Estimates, from a fitted model

# ML-estimated formation enthalpy [eV/atom]; ML-estimated volume per atom [Å³]
Np₂S₅, -1.5 20.9
triclinic CuAs₀.₇₅Pa₀.₂₅O₅.₅H₄ [P-1], -1.3 9.96
Cs2UBi8Se6S10, -0.64 28.9